Surrogate-model predictions

Nb5B6 (010) (Cmmm) deposited on V2AlC (0001) (P63/mmc) | surrogate r2SCAN+rVV10 | ideal work of separation (W_sep) 4.7 J/m^2
ZrNi3 (10-10) (P63/mmc) deposited on Sr2Nb5O9 (001) (P4/mmm) | surrogate r2SCAN+rVV10 | ideal work of separation (W_sep) 2.2 J/m^2